Rough figures, taken from calculations and perturbed at random

baddeleyite-type hafnium(IV) oxide, (Sc$_\text{Hf}$–F$_\text{i}$) defect complex by approximate hybrid DFT (HSE06) (remark: Sc_Hf–F_i can rearrange into a lower defect; F_i can rearrange into a lower defect) -> binding energy (positive if they attract) (Sc_Hf(-1) + F_i(-1) → Sc_Hf–F_i(-2)) -0.08 eV
α-aluminum(III) oxide, (Si$_\text{Al}$–H$_\text{i}$) defect complex by approximate hybrid DFT (HSE06) -> binding energy (positive if they attract) (Si_Al(+1) + H_i(-1) → Si_Al–H_i(0)) 0.51 eV